Properties predicted by machine learning for known or invented materials (not calculations).

With ML-r2SCAN+rVV10 with HSE06 band edges, we obtain for the Se_Zn defect in ordered ZnTe0.875Se0.125 (space group F-43m) (remark: further charges may be stable) a transition level ε(+/0) measured from the VBM of 0.19 eV.

Calculations on the H_i defect in Zn3CaO4 (space group Cm) with ML-r2SCAN with HSE06 band edges (remark: further charges may be stable) yield a transition level ε(+/0) measured from the VBM of 2.96 eV.

Calculations on vanadium on the cadmium site in ordered CdTe0.75Se0.25 (space group P-43m) with ML-r2SCAN+rVV10 with HSE06 band edges (remark: further charges may be stable) yield a transition level ε(+/0) measured from the VBM of 0.85 eV.

Calculations on Cr on As's site in As2O5 (space group P41212) with ML-DFT-HSE06 (remark: further charges may be stable) yield a transition level ε(+/0) measured from the VBM of 1.24 eV.

With ML-DFT-HSE06, we obtain for the Br_Se defect in GeSe2 (space group Fdd2) (remark: further charges may be stable) a transition level ε(+/0) measured from the VBM of 1.46 eV.

Calculations on the S_Mg defect in ordered Cd0.75Mg0.25S (space group P-43m) with ML-r2SCAN+rVV10 with HSE06 band edges (remark: further charges may be stable) yield a transition level ε(+/0) measured from the VBM of 0.99 eV.

Calculations on the O_F defect in MgF2 (space group P42/mnm) with ML-DD-RSH-CAM (remark: further charges may be stable) yield a transition level ε(+/0) measured from the VBM of 3.91 eV.

With ML-DFT-HSE06, we obtain for the v_O defect in AlBi3O6 (space group Fmm2) (remark: further charges may be stable) a transition level ε(+/0) measured from the VBM of 2.70 eV.

With ML-DFT-HSE06, we obtain for the Li_Sr defect in Zn2SrO3 (space group Immm) (remark: further charges may be stable) a transition level ε(+/0) measured from the VBM of 0.01 eV.

With ML-r2SCAN with HSE06 band edges, we obtain for interstitial H in SnO2 (space group P42/mnm) (remark: further charges may be stable) a transition level ε(+/0) measured from the VBM of 2.80 eV.

With ML-r2SCAN with HSE06 band edges, we obtain for Ir on W's site in BaWO4 (space group P21/c) (remark: further charges may be stable) a transition level ε(+/0) measured from the VBM of 1.43 eV.

Calculations on the I_O defect in TiIn2O5 (space group Pnma) with ML-r2SCAN with HSE06 band edges (remark: further charges may be stable) yield a transition level ε(+/0) measured from the VBM of 3.60 eV.

Calculations on Pt on Sc's site in ScF3 (space group Pm-3m) with ML-DFT-HSE06 (remark: further charges may be stable) yield a transition level ε(+/0) measured from the VBM of 3.57 eV.

With ML-DD-RSH-CAM, we obtain for interstitial O in CaSiO3 (space group P-1) (remark: further charges may be stable) a transition level ε(+/0) measured from the VBM of 2.64 eV.

Calculations on the S_As defect in MgAs2 (space group I4122) with ML-DD-RSH-CAM (remark: further charges may be stable) yield a transition level ε(+/0) measured from the VBM of 1.37 eV.

Calculations on P on In's site in InAlP2 (space group R3m) with ML-DFT-HSE06 (remark: further charges may be stable) yield a transition level ε(+/0) measured from the VBM of 1.23 eV.

With ML-r2SCAN with HSE06 band edges, we obtain for the Ho_Hg defect in ordered Mg0.5Hg0.25Cd0.25S (space group I-42m) (remark: further charges may be stable; 4f levels left out) a transition level ε(+/0) measured from the VBM of 2.55 eV.

Calculations on the Sb_Se defect in SnPtSe (space group Pca21) with ML-DFT-HSE06 (remark: further charges may be stable) yield a transition level ε(+/0) measured from the VBM of 0.10 eV.

Calculations on the Br_Te defect in FeTe2 (space group Pnnm) with ML-r2SCAN with HSE06 band edges (remark: further charges may be stable) yield a transition level ε(+/0) measured from the VBM of 0.38 eV.

With ML-r2SCAN with HSE06 band edges, we obtain for the As_Si defect in Si (space group Fd-3m) (remark: further charges may be stable) a transition level ε(+/0) measured from the VBM of 1.10 eV.

Calculations on S on Rh's site in KZrRh2AuS6 (space group R-3c) with ML-r2SCAN with HSE06 band edges (remark: further charges may be stable) yield a transition level ε(+/0) measured from the VBM of 0.72 eV.

Calculations on Te on Sn's site in BaSn2Te3 (space group C2/c) with ML-r2SCAN+rVV10 with HSE06 band edges (remark: further charges may be stable) yield a transition level ε(+/0) measured from the VBM of 0.24 eV.

Calculations on the Sr_i defect in Sr3P2 (space group Ia-3) with ML-DFT-HSE06 (remark: further charges may be stable) yield a transition level ε(+/0) measured from the VBM of 2.04 eV.

With ML-DFT-HSE06, we obtain for the Ge_i defect in GeO2 (space group P21/c) (remark: further charges may be stable) a transition level ε(+/0) measured from the VBM of 3.84 eV.